Output of a DFT surrogate for possibly hypothetical materials (not first-principles results)

crystal & space group & system & method & remark & result \\
\hline
CdCu$_2$HfS$_4$ & Pmn2$_1$, #31 & Hf$_{Cu}$ center, in the growth environment that most promotes this defect & ML-r2SCAN with HSE06 band edges & further charges may be stable & formation energy for E$_F$ in the middle of the band gap 3.2 eV \\
CuY & Pnma, #62 & (101) slab & ML-r2SCAN+rVV10 & - & surface energy 1.4 J m-2 \\